Read every value below as a machine-learned estimate of what the stated method would give, not as a calculation or measurement. Some random noise has been added.

The estimated HSE06 hybrid DFT value of the total association energy (energy released when the vacancy and all dopants come together, all species neutral) for the dopant-decorated vacancy MgZnV in Si is 3.91 eV.
This section concerns interstitial Ta placed at the zirconium nitride-on-germanium (100) interface (remark: an idealized interface), whose bulk-to-interface segregation energy in estimated r2SCAN meta-GGA is about -3.0 eV.
The estimated HSE06 hybrid DFT functional places the binding energy of the added interstitial for the complex formed when interstitial Na joins the As3V cluster in α-Ge (remark: all defects neutral) at 1.6 eV.
Entry for the yttrium/germanium (111) heterointerface hosting C on a host lattice site (remark: an idealized interface): estimated r2SCAN meta-GGA bulk-to-interface segregation energy = -0.80 eV.
Based on estimated r2SCAN meta-GGA, the minimum segregation energy (interface minus semiconductor interior, at the most favourable site) for a single Au interstitial at the interface of germanium (111) with an overlayer of strontium (remark: an idealized interface) is estimated at -3.1 eV.
We consider the (Co_i–Zr_i) defect complex in zinc-blende Si0.5Ge0.5 (F-43m, #216, compositionally ordered alloy), for which the estimated HSE06 hybrid DFT binding energy Eb (neutral defects, positive means attraction) is 1.38 eV.
With estimated r2SCAN meta-GGA, the best-site segregation energy (interface minus semiconductor interior) for interstitial Ni at the interface that germanium (100) forms with YPd3 (relaxed from COD 1522384) (remark: an idealized interface) is -0.91 eV.
For a dopant-vacancy complex of composition S2Sb2V in diamond cubic Si (remark: all defects neutral), the estimated HSE06 hybrid DFT total vacancy-dopant binding energy is 8.7 eV.
The estimated HSE06 hybrid DFT prediction for the trapping energy (energy released when the neutral cluster binds one more neutral interstitial) of a complex of one vacancy and two In on adjoining lattice sites in Si with C at an interstitial site attached is 4.41 eV.
Density functional theory with estimated r2SCAN meta-GGA puts the segregation energy (final minus initial energy as the dopant leaves the semiconductor interior for the best interface site) for interstitial Hf at the buried interface of gadolinium disilicide-covered silicon (110) (remark: an idealized interface) at about -1.81 eV.
The predicted interfacial work of separation (both surfaces relaxed, impurity retained by the one that binds it more strongly) for titanium nitride (110) (rock salt structure) covered first with 1.2e15 atoms/cm² of N and then with chromium (110) (remark: not checked against measurements), using estimated r2SCAN meta-GGA, is 2.7 J m⁻².
Within the estimated r2SCAN meta-GGA approximation, the relaxed separation energy per unit area for palladium (001) in contact with titanium dioxide (110) (rutile structure) across an interface containing Cl at a dose of 1.2e15 cm^-2 (remark: not checked against measurements) takes the value about 0.3 J m⁻².
Turning to the Nb–Ni complex (NbZn–NiZn) in B4 ZnO, the estimated HSE06 hybrid DFT binding energy Eb (> 0 is attractive) for neutral defects amounts to 1.9 eV.
For a system consisting of CuPd (110) deposited over 4.5 O atoms per square nanometre on tungsten dioxide (100) (tugarinovite structure) (remark: not checked against measurements), the estimated r2SCAN meta-GGA relaxed work of separation is 0.9 J m⁻².
System: the (Mn_i + Ti_i) complex in hexagonal lanthanum oxide (P-3m1, no. 164); functional: estimated HSE06 hybrid DFT; pair binding energy for neutral defects (energy released on pairing): 1.5 eV.
For reference, the estimated r2SCAN meta-GGA segregation energy per dopant atom for substitutional Bi at the germanium (100) face beneath a layer of cobalt monosilicide (FeSi type) (remark: an idealized interface) is -1.2 eV.
